Values estimated by a neural network for materials that may not exist.

Crystal & Space group & Theory & Valence-band Fröhlich constant \\
\hline
orthorhombic As1 O4 P1 & Pnma & ML-r²SCAN+rVV10 and r²SCAN & 5.2 \\